Estimates, from a fitted model

# ML-estimated electron work function [electron volts]
CsMo$_{2}$Sb$_{2}$ = 2.17
Ti$_{5.04}$Si$_{2.44}$Al$_{0.4992}$Ge$_{0.0208}$ = 3.99
Sc$_{4}$Pd = 3.42
CaRu$_{2}$ = 2.99
SiF3 = 5.59
Sn$_{2}$Pd$_{3}$S$_{5}$ = 5.24
K2Br6S = 5.15
V$_{0.96}$Fe$_{0.04}$ = 4.29